## ScPt5Sb (P4/mmm, tetragonal)
ML-DFT-r2SCAN results
unscreened plasma frequency: 2.68 eV

## Au8Pd2Bi6Ba3 (P4/nmm, tetragonal)
ML-r2SCAN+rVV10 results
unscreened plasma frequency: 3.69 eV

## Rh4Ba5 (C2/m, monoclinic)
ML-DFT-r2SCAN results
unscreened plasma frequency: 1.92 eV

## PdScAs (Pnma, orthorhombic)
ML-DFT-r2SCAN results
unscreened plasma frequency: 0.56 eV

## OCuGa5 (P4/mmm)
ML-DFT-r2SCAN results
unscreened plasma frequency: 6.86 eV

## RhCuP (P1)
ML-DFT-r2SCAN results
unscreened plasma frequency: 2.08 eV

## W3TaN (C2/m, monoclinic)
ML-DFT-r2SCAN results
unscreened plasma frequency: 4.65 eV

## GaZn2Cu (Cmcm, orthorhombic)
ML-DFT-r2SCAN results
unscreened plasma frequency: 6.91 eV

## Ca10Si2AgAu6 (Immm, orthorhombic)
ML-DFT-r2SCAN results
unscreened plasma frequency: 2.81 eV

## CeSi2Ir3 (P6/mmm, hexagonal)
ML-r2SCAN, from the Fermi surface results
direction-averaged plasma frequency: 4.28 eV

## CdY2La2Se3 (Pm-3m, cubic)
ML-DFT-r2SCAN results
unscreened plasma frequency: 2.94 eV

## Hf8KC4N4 (C2/m, monoclinic)
ML-DFT-r2SCAN results
unscreened plasma frequency: 3.67 eV

## Mg3B4O (P-3m1, trigonal)
ML-DFT-r2SCAN results
unscreened plasma frequency: 4.30 eV

## Ca2Ag4Ge3Au2 (P2_1/m, monoclinic)
ML-DFT-r2SCAN results
unscreened plasma frequency: 4.40 eV

## Ru12BaSi6 (R-3m, rhombohedral)
ML-DFT-r2SCAN results
unscreened plasma frequency: 2.56 eV

## ZrZn3Ga4Ba2 (P-4m2, tetragonal)
ML-DFT-r2SCAN results
unscreened plasma frequency: 3.21 eV

## BiSn4Pd15 (P4/mmm, tetragonal)
ML-DFT-r2SCAN results
unscreened plasma frequency: 2.31 eV

## Ni5Te (P-62m, hexagonal)
ML-DFT-r2SCAN results
unscreened plasma frequency: 3.29 eV

## Zn14Ti9Hf36Ce3 (Pmma, orthorhombic)
ML-DFT-r2SCAN results
unscreened plasma frequency: 1.77 eV

## Sc4Hf2In3N3 (C2/c)
ML-DFT-r2SCAN results
unscreened plasma frequency: 3.25 eV

## GaY8Ge5 (I-4, tetragonal)
ML-DFT-r2SCAN results
unscreened plasma frequency: 1.50 eV

## La4ZnSiNiPt (Pmmn)
ML-DFT-r2SCAN results
unscreened plasma frequency: 2.36 eV

## Al6VNi3Pd2 (P63/mmc)
ML-DFT-r2SCAN results
unscreened plasma frequency: 3.07 eV

## AlZn2PdBa4 (R-3m, rhombohedral)
ML-DFT-r2SCAN results
unscreened plasma frequency: 2.83 eV